These calculated values have been blurred a little, so none is exact.

The short answer is that the approximate HSE impurity segregation energy (interface minus bulk GaN) for interfacial Mn occupying Al or Ga lattice sites in the Al0.25Ga0.75N/GaN(0001) heterostructure (2.85×10¹⁴ per cm²) is about 0.0 eV.
As for interfacial Zn occupying Ga or In lattice sites in the In0.25Ga0.75As/GaAs(001) heterostructure (1.56×10¹⁴ per cm²), the impurity segregation energy (interface minus bulk In0.25Ga0.75As) with approximate r²SCAN comes out at about 0.02 eV.
If you need the impurity segregation energy (interface minus bulk Si0.5Ge0.5) for Be in place of Ge or Si at the interface of Si0.5Ge0.5 on Si(111) (1.95×10¹⁴ per cm²) (remark: the alloy is an ordered stand-in), approximate r²SCAN gives 0.0 eV.
The approximate r²SCAN data give the solute segregation energy ΔE_seg referenced to a bulk-like site in Si for interstitial copper at the interface of germanium grown on (111)-oriented silicon (1.95×10¹⁴ per cm²) (remark: another sort of site lies lower) as -0.1 eV.
The approximate r²SCAN prediction for the impurity segregation energy (interface minus bulk In0.5Ga0.5P) of S_P at the In0.5Al0.5P/In0.5Ga0.5P(001) interface (0.78×10¹⁴ per cm²) is about 0.0 eV.
System: interstitial Cu at the Si0.75Ge0.25/Si(110) interface (1.19×10¹⁴ per cm²) (remark: the alloy is an ordered stand-in); functional: approximate r²SCAN; impurity segregation energy (interface minus bulk Si0.75Ge0.25): -0.09 eV.
Approximate r²SCAN puts the solute segregation energy ΔE_seg referenced to a bulk-like site in Si for selenium occupying Ge or Si lattice sites at the interface of Si0.75Ge0.25 on (110)-oriented silicon (1.19×10¹⁴ per cm²) (remark: the alloy is an ordered stand-in) at -0.1 eV.
Within approximate r²SCAN, the impurity segregation energy (interface minus bulk Si0.75Ge0.25) for thallium occupying Ge or Si lattice sites at the interface of Si0.75Ge0.25 on (001)-oriented silicon (1.69×10¹⁴ per cm²) (remark: the alloy is an ordered stand-in) comes to 0.0 eV.
The approximate r²SCAN data give the impurity segregation energy (interface minus bulk Al0.25Ga0.75N) for Ge in place of Al or Ga at the interface of Al0.25Ga0.75N on GaN(0001) (2.85×10¹⁴ per cm²) as about 0.0 eV.
Next is tin occupying Ge or Si lattice sites at the interface of Si0.5Ge0.5 on (001)-oriented silicon (1.69×10¹⁴ per cm²) (remark: the alloy is an ordered stand-in), where approximate HSE puts the impurity segregation energy (interface minus bulk Si0.5Ge0.5) at -0.05 eV.
The approximate HSE impurity segregation energy (interface minus bulk GaP) for interstitial O at the GaP/Si(001) interface (1.69×10¹⁴ per cm²) is -1.6 eV.
The approximate r²SCAN solute segregation energy ΔE_seg referenced to a bulk-like site in Ge for Ga incorporated on Ge or Si sites at the boundary between the Ge layer and the underlying Si(110) (1.59×10¹⁴ per cm²) is about 0.12 eV.
In approximate HSE, the solute segregation energy ΔE_seg referenced to a bulk-like site in Ge associated with substitutional S on the Ge site at the GaAs/Ge(001) interface (1.55×10¹⁴ per cm²) is -0.7 eV.
For a system consisting of interfacial Al occupying Ga or In lattice sites in the In0.25Ga0.75As/GaAs(001) heterostructure (0.78×10¹⁴ per cm²), the approximate r²SCAN impurity segregation energy (interface minus bulk In0.25Ga0.75As) is about 0.0 eV.
We consider Pb in place of Ge or Si at the interface of Si0.75Ge0.25 on Si(110) (1.19×10¹⁴ per cm²) (remark: the alloy is an ordered stand-in), for which the approximate r²SCAN impurity segregation energy (interface minus bulk Si0.75Ge0.25) is -0.1 eV.
